Output of a DFT surrogate for known or invented materials (not first-principles results)

[ML-hybrid DFT (HSE06)] Ba3In2WO9 (space group Pmmm): electronic part of the relative permittivity (εel) = 4.2
[ML-DFT (r2SCAN)] In3AlLiNa3Te8 (space group P2_1): electronic part of the relative permittivity (εel) = 5.9
[ML-hybrid DFT (HSE06)] C17H15N3OS (space group P-1): electronic part of the relative permittivity (εel) = 3.1
[ML-DFT (r2SCAN)] PuLa6O12 (space group R-3): ε∞ (r2SCAN) = 4.5